crystal  theory  remark  formation energy [eV/atom]
a-Te$_{42}$In$_{41}$Sb$_{11}$Ge$_6$  ML-r2SCAN+rVV10  a learned potential made the glass  -0.17
a-Si$_{0.72}$La$_{0.28}$O$_{1.24}$N$_{0.41}$  ML-r2SCAN+rVV10  a learned potential made the glass  -2.70
amorphous Ta30Ga21Se49  ML-r2SCAN+rVV10  a learned potential made the glass  -0.60
amorphous Si90Ni10 oxynitride with 51% N  ML-r2SCAN+rVV10  a learned potential made the glass  -1.83
a-S$_{43}$Se$_{25}$Ge$_{21}$Si$_{11}$  ML-r2SCAN+rVV10  a learned potential made the glass  -0.35
amorphous Si70Ni30 oxynitride with 81% N  ML-r2SCAN+rVV10  a learned potential made the glass  -1.21
amorphous Sn54H32O14 at 2.153 g/cm³  ML-r2SCAN+rVV10  a learned potential made the glass  -0.16
amorphous Sb27Si12Se53S8  ML-r2SCAN+rVV10  a learned potential made the glass  -0.28